Surrogate-model predictions

wurtzite BeO, gallium diffusing interstitially, q=+3 by ML-predicted HSE06 -> migration barrier 1.48 eV